Predictions of a model fitted to DFT for possibly hypothetical materials (not calculations).

Q: What does ML-DFT (r2SCAN) give for C<sub>2</sub>H<sub>14</sub>B<sub>2</sub>N<sub>2</sub> [P2<sub>1</sub>/c, #14]?
A: The average lattice thermal conductivity κ<sub>L</sub> at 300 K without isotope scattering (Boltzmann transport equation, r2SCAN) is 1.67 W/(m·K).

Task: estimate the ML-DFT (r2SCAN) result for TaTiSi [P4/nmm, #129].
Answer: estimated electronic band gap 0.00 eV

Task: estimate the ML-BEEF-vdW, on RPBE's structures result for the (101) surface of MgAl2SiAs4 [I-42m].
Answer: CO adsorption energy (BEEF-vdW) -0.65 eV

Q: What does ML-hybrid DFT (HSE06) give for SrAl2Sb2O7 [R32]?
A: The ion-clamped dielectric constant is 3.13.

Task: estimate the ML-hybrid DFT (HSE06) result for a beryllium substitutional on aluminum (Be<sub>Al</sub>) in AgAlGe<sub>2</sub>O<sub>6</sub> [C2/c, #15] (remark: further charges may be stable).
Answer: (0/-) charge transition level above the VBM 0.75 eV

Task: estimate the ML-r2SCAN+rVV10 result for Bi(0001) on YF3(001) (β-YF3 structure) (remark: this method failed a lab check).
Answer: ideal work of separation (W<sub>sep</sub>) 0.30 J m-2

Task: estimate the ML model of the study of a defect (r2SCAN+rVV10, against HSE06's band edges, with one trapped carrier's self-interaction removed) result for interstitial magnesium (Mg<sub>i</sub>) in LaCO [C2/m, #12] (remark: further charges may be stable).
Answer: E<sub>form</sub> (mid-gap Fermi level, growth conditions favoring the defect) 0.56 eV

Q: What does ML-DFT (r2SCAN) give for La<sub>2</sub>HfN<sub>2</sub>Se<sub>2</sub> [I4/mmm, #139]?
A: The ion-clamped dielectric constant is 8.8.

Q: What does ML-DFT (r2SCAN) give for a ZrRuSi/4H-SiC(000-1) Schottky junction?
A: The interfacial energy σ is 1.70 J m-2.

Task: estimate the ML-r2SCAN+rVV10 result for Rb<sub>4</sub>Ca<sub>2</sub>SiGeTe<sub>8</sub> [Cm, #8].
Answer: bulk modulus 18.0 GPa

Q: What does ML-r2SCAN with HSE06 band edges give for a Zr<sub>5</sub>Pb<sub>3</sub>/Ge(111) Schottky junction (remark: this method failed a lab check)?
A: The φ<sub>Bn</sub> is 0.52 eV.

Q: What does ML-r2SCAN+rVV10 with HSE06 band edges give for the NaCl-type LiH(100)/monoclinic Ga<sub>2</sub>O<sub>3</sub>(100) interface?
A: The E<sub>v</sub>(film) - E<sub>v</sub>(substrate) is 2.02 eV.